Machine-learning estimates, not calculations

tetragonal In(101) with a hexagonal Ti(101̄0) overlayer was studied in ML-predicted r²SCAN+rVV10, where its work of separation equals 2.9 J/m². Within ML-predicted r²SCAN+rVV10, cubic Li₂S(110) with a cubic Si(100) overlayer is found to have a work of separation of 1.1 J/m². Within ML-predicted r²SCAN+rVV10, orthorhombic Ca₃VN₃(001) with a cubic Pd₃Sn(110) overlayer (remark: this method failed a lab check: work of separation) is found to have a work of separation of 2.2 J/m². cubic CaO(100) with a monoclinic Ba₃As₁₄(010) overlayer was studied in ML-predicted r²SCAN+rVV10, where its work of separation equals 0.3 J/m². Within ML-predicted r²SCAN+rVV10, Pb(001) deposited on Y-terminated aluminium diboride-structured YB₂(112̄1) (remark: this method has passed no lab check, and failed one on pairs that react) is found to have a work of separation of 1.5 J/m². cubic LaZn(110) with a hexagonal Er(101̄1) overlayer was studied in ML-predicted r²SCAN+rVV10, where its work of separation equals 2 J/m². tetragonal Ir₃Si(110) with a cubic Rh(111) overlayer was studied in ML-predicted r²SCAN+rVV10, where its work of separation equals 5.1 J/m². SiO₂(100) (P4₁2₁2) with a cubic Ni(100) overlayer was studied in ML-predicted r²SCAN+rVV10 (remark: this method failed a lab check: work of separation), where its work of separation equals 2.3 J/m². cubic AlSb(110) with a cubic ScPt(110) overlayer was studied in ML-predicted r²SCAN+rVV10 (remark: this method failed a lab check: work of separation), where its work of separation equals 1.5 J/m². Within ML-predicted r²SCAN+rVV10, F-43m GaSb(100) on P4/nmm CaHCl(001) is found to have a work of separation of 0.2 J/m². cubic NiAl(110) with a tetragonal Pt₂Si(112) overlayer was studied in ML-predicted r²SCAN+rVV10, where its work of separation equals 3.5 J/m². hexagonal Ti₅Si₃(101̄1) with an orthorhombic NbB(111) overlayer was studied in ML-predicted r²SCAN+rVV10, where its work of separation equals 4.6 J/m². orthorhombic Y₃Ge₅(010) with a hexagonal MoC(101̄0) overlayer was studied in ML-predicted r²SCAN+rVV10, where its work of separation equals 2.7 J/m². Within ML-predicted r²SCAN+rVV10, hexagonal WC(101̄0) with a hexagonal Tc(0001) overlayer is found to have a work of separation of 5.5 J/m². orthorhombic ZrSi₂(021) with a hexagonal MoP(101̄0) overlayer was studied in ML-predicted r²SCAN+rVV10, where its work of separation equals 2.1 J/m². orthorhombic YGe(111) with a tetragonal NbP(103) overlayer was studied in ML-predicted r²SCAN+rVV10, where its work of separation equals 2.1 J/m². P63/mmc Cr2AlC(0001) on Pnma ScAlO3(110) was studied in ML-predicted r²SCAN+rVV10 (remark: this method failed a lab check: work of separation), where its work of separation equals 2 J/m². Within ML-predicted r²SCAN+rVV10, orthorhombic YSi(001) with a TiSi₂(001) (Fddd) overlayer is found to have a work of separation of 2.1 J/m². monoclinic PbTi₃O₇(001) with a trigonal ZrS₂(0001) overlayer was studied in ML-predicted r²SCAN+rVV10, where its work of separation equals 0.4 J/m². Within ML-predicted r²SCAN+rVV10, Fm-3m NaCl(110) on Fm-3m Na2S(111) is found to have a work of separation of 0.3 J/m². P42/mnm TaO2(110) on Pm-3m TaIr3(100) was studied in ML-predicted r²SCAN+rVV10, where its work of separation equals 2.9 J/m². Pm-3m RuAl(110) on Pm-3m Ti3AlC(110) was studied in ML-predicted r²SCAN+rVV10, where its work of separation equals 4.8 J/m². Within ML-predicted r²SCAN+rVV10, orthorhombic Cr₃C(010) with a hexagonal LaZn₅(0001) overlayer is found to have a work of separation of 4.4 J/m². Within ML-predicted r²SCAN+rVV10, F-43m ZnS(110) on Im-3 CoSb3(110) is found to have a work of separation of 0.7 J/m². Within ML-predicted r²SCAN+rVV10, cubic TaN(100) with a cubic LuPd(100) overlayer is found to have a work of separation of 2.6 J/m². cubic K₂Pt(110) with a cubic MgAg(100) overlayer was studied in ML-predicted r²SCAN+rVV10 (remark: this method failed a lab check: work of separation), where its work of separation equals 1.3 J/m². Within ML-predicted r²SCAN+rVV10, rhombohedral Ga₂O₃(101̄1) with a cubic Mo₃Al₂C(100) overlayer (remark: this method failed a lab check: work of separation) is found to have a work of separation of 2.5 J/m². Within ML-predicted r²SCAN+rVV10, Pnma NiGe(011) on Pmc21 AlGaN2(010) [wurtzite (10-10)] (remark: this method failed a lab check: work of separation) is found to have a work of separation of 1.6 J/m². Within ML-predicted r²SCAN+rVV10, orthorhombic InGaN₂(010) [wurtzite (10-10)] with a rhombohedral As(0001) overlayer (remark: this method failed a lab check: work of separation) is found to have a work of separation of 1.1 J/m². Within ML-predicted r²SCAN+rVV10, rhombohedral B(112̄0) with a monoclinic HfS₃(001) overlayer is found to have a work of separation of 1.9 J/m². cubic InP(110) with a rhombohedral Ti₈C₅(011̄5) overlayer was studied in ML-predicted r²SCAN+rVV10 (remark: this method failed a lab check: work of separation), where its work of separation equals 2.2 J/m². Within ML-predicted r²SCAN+rVV10, Fd-3m PrPt2(110) on Pna21 CdP2(100) (remark: this method failed a lab check: work of separation) is found to have a work of separation of 1.9 J/m².